Machine-learning estimates

[ML-r2SCAN+rVV10 shifted to the HSE06 gap] Au9H6DyN3O7 (P-1): energy at which direct absorption first reaches 10 per micrometre = 2.45 eV